# Learned estimates of DFT results for known or invented materials (not simulated directly)

ML-r²SCAN predicts that BaNiCuGa (R3m) has an incompressibility K of 60 GPa.

ML-HSE gives K$_3$Ca$_2$SbS$_6$ (C2/m) an estimated min. direct gap (incl. SOC) of 1.92 eV.

ML-GW (G0W0 from r²SCAN) gives Na2EuMgSb2 (Pmc21) an estimated band gap including spin-orbit coupling of 0.68 eV.

ML-r²SCAN+rVV10 gives K$_2$Hg$_3$Se$_3$I$_8$ (Pnnm) (evaluated at temperature T = 300 K) a median phonon MFP for thermal transport of 8.4 nm.

ML-r²SCAN predicts that a (21-1)-oriented CdP$_2$O$_6$ surface (C2/m) (from the bulk band edges) has an E$_{vac}$ − E$_{CBM}$ of 4.31 eV.

ML-HSE gives Rb2Cs2SnBr6 (C2/m) an estimated min. direct gap (incl. SOC) of 3.89 eV.

ML-r²SCAN with HSE06 band edges gives the Tb/c-BN(001) metal-semiconductor junction (remark: this method failed a lab check; 4f levels left out) a p-SBH of 2.44 eV.

ML-r²SCAN predicts that Y2Rh3PdSb4 (P-4m2) has a real part of the relative permittivity at 633 nm of 0.9.